Estimated by a model fitted to DFT

diamond cubic Si in Fd-3m, H on Si's site next to Pd on Si's site; estimated hybrid DFT (HSE06); complex binding energy (positive = bound) for H_Si^{-} + Pd_Si^{-} -> (H_Si–Pd_Si)^{2-}: 1.46 eV
ZrSiO4 in I41/amd, vacancy of Si next to a vacancy of Zr; ML-estimated hybrid DFT (HSE06) (remark: shallow levels aren't counted); (0/+) donor level above the valence band: 0.93 eV
rutile titanium dioxide, Ta_i migration, doubly positive; ML-DFT (r2SCAN); migration barrier: 1.79 eV
zinc-blende AlAs in F-43m, Be on Al's site next to Ca on Al's site; surrogate hybrid DFT (HSE06); complex binding energy (positive = bound) for Be_Al^{-} + Ca_Al^{-} -> (Be_Al–Ca_Al)^{2-}: -0.23 eV
beta-Ga2O3 in C2/m, Si on Ga's site next to Y on Ga's site; ML-hybrid DFT (HSE06); complex binding energy (positive = bound) for Fermi level at the host's own trapped hole's level: 0.1 eV
ceria (CeO2) in Fm-3m, Fe on Ce's site next to Sr on Ce's site; ML-predicted hybrid DFT (HSE06); complex binding energy (positive = bound) for neutral defects: 1.01 eV
rock-salt zirconium nitride, migration of the Mg_N–V_N pair; ML-DFT (r2SCAN); migration barrier: 4.14 eV
CuAu-I ordered InGaAs2 in P-4m2, Cd on Ga's site next to Fe on In's site, an ordered alloy; ML-hybrid DFT (HSE06); complex binding energy (positive = bound) for Fermi level in the middle of the gap: 0.06 eV
rutile germania, substitutional C impurity at the O site next to a substitutional Ca impurity at the Ge site (CO–CaGe); surrogate hybrid DFT (HSE06); complex binding energy (positive = bound) for C_O^{-} + Ca_Ge^{2-} -> (C_O–Ca_Ge)^{3-}: -1.45 eV
monoclinic hafnia in P21/c, substitutional N impurity at the O site next to N in an interstitial position (N_O–N_i); ML-predicted hybrid DFT (HSE06); complex binding energy (positive = bound) for Fermi level at the conduction band minimum: -0.56 eV
HfSiO4 in I41/amd, Be on Si's site next to C on O's site; estimated hybrid DFT (HSE06) (remark: shallow levels aren't counted); (0/+) donor level above the valence band: 3.45 eV
wurtzite gallium nitride, Fe in an interstitial position next to Li in an interstitial position (Fe_i–Li_i); ML-estimated hybrid DFT (HSE06); complex binding energy (positive = bound) for Fe_i^{0} + Li_i^{+} -> (Fe_i–Li_i)^{+}: 0.25 eV